Machine-learned estimates follow: all values approximate what the named method would give, and none is a calculation or measurement. Some random noise has been added.

In ML-r²SCAN+rVV10, the work of separation after relaxation associated with TiN(001) on RuSi(110) with 5.6e14 atoms/cm² of Mn where the two meet (remark: this method has passed no lab check, and failed one on pairs that react) is 2.7 J m⁻².
Result for a pair made of a Ta interstitial and In-site Ti in zinc-blende InP, ML-hybrid DFT (HSE06) level, complex binding energy (neutral defects, positive = bound): 0.9 eV.
If ML-hybrid DFT (HSE06) is used for the (Au$_\text{i}$–P$_\text{O}$) defect complex in C-type scandium oxide, the resulting E$_{b}$ (positive means attraction) for neutral defects is 1.5 eV.
For a complex of a vacancy on the sulfur sublattice and the manganese interstitial (V_{S}–Mn_{i}) in 2H-molybdenum disulfide, the E_bind for neutral defects (energy cost of separating the pair) at the ML-hybrid DFT (HSE06) level of theory is about 0.9 eV.
In ML-hybrid DFT (HSE06), the trapping energy (energy released when the neutral cluster binds one more neutral interstitial) associated with B at an interstitial site bound to a vacant site bordered by two Al in substitutional positions in diamond-cubic Ge (Fd-3m) is 5.16 eV.
Checked the ML-DFT (r2SCAN) relaxed adhesion energy (work per area to split the interface, minimized over which surface keeps the impurity) for the Ag(111)/Hf-terminated HfB2(0001) boundary decorated with Cl at a dose of 6.7e14 cm^-2 (remark: not checked against measurements) and got 0.2 J m⁻².
System: Sn(100) deposited over 2.1e14 S atoms per square centimetre on HfGeO4(001) (remark: not checked against measurements); functional: ML-DFT (r2SCAN); work of separation (relaxed, with the impurity staying on whichever surface gives the lower energy): 0.1 J m⁻².
ML-hybrid DFT (HSE06) complex binding energy (energy cost of separating the pair) for neutral defects for a pair made of a cobalt interstitial defect and a copper vacancy defect in Cu2O (No. 224): 3.59 eV.
Entry for the Au$_{\mathrm{Zn}}$–Si$_{\mathrm{O}}$ complex in ZnO (zinc oxide): ML-hybrid DFT (HSE06) E$_{bind}$ (neutral pair from neutral constituents, > 0 is attractive) = 2.9 eV.
